Neural-network predictions.

Calculations on NaFeSbO3 (space group P21/m) with ML-DFT (r2SCAN) yield an estimated energy gap of 0.71 eV. Calculations on the V_Se defect in ErAl2Se4 (space group P4/nnc) (in the growth that favours it most) with ML-r2SCAN+rVV10 with HSE06 band edges (remark: further charges may be stable) yield a midgap formation energy of 2.11 eV. Calculations on Hf8Pd21 (space group P-1) with ML-DFT (r2SCAN) yield a ΔEf of -0.82 eV atom⁻¹. With ML-r2SCAN with HSE06 band edges, we obtain for the Y3Si5–ZnO(10-10) interface (remark: this method failed a lab check) a Schottky barrier height for electrons of -0.36 eV. Calculations on the PdCu–diamond(001) interface with ML-r2SCAN with HSE06 band edges (remark: this method failed a lab check) yield a Schottky barrier height for electrons of 4.31 eV. Calculations on the KNbO3–BiScO3 heterointerface, pseudomorphic on SrZr0.75Sn0.25O3(001) with an ML model of a dielectric-dependent hybrid + spin-orbit coupling (remark: this method failed a lab check) yield a conduction band offset Ec(BiScO3) − Ec(KNbO3) of 1.09 eV. With ML-RPBE, we obtain for the (110) PdGe surface (space group Pm-3m) a RPBE-calculated adsorption energy E_ads for CH3 of 1.05 eV. Calculations on CuZn(110) on SrF2(111) (fluorite structure) with ML-r2SCAN+rVV10 (remark: this method failed a lab check) yield an interfacial work of separation of 0.40 J m⁻². With ML-DFT (r2SCAN), we obtain for NbV4W5 (space group P4/mmm) a compression modulus of 255 GPa. Calculations on Nd on Ag's site in Ag2BeSnSe4 (space group I-4) (in the growth that favours it most) with ML-r2SCAN+rVV10 with HSE06 band edges (remark: further charges may be stable) yield a midgap formation energy of 2.30 eV. Calculations on Ba2LaCO6 (space group I4/m) with ML-DFT (r2SCAN) yield a shear modulus of elasticity of 30.5 GPa. With ML-HSE06 + spin-orbit coupling, we obtain for the ZnTe–CdSSe (Se content 93.75%) heterointerface, pseudomorphic on AlSb(001) (remark: this method failed a lab check) a conduction band offset Ec(CdS0.0625Se0.9375) − Ec(ZnTe) of -1.33 eV.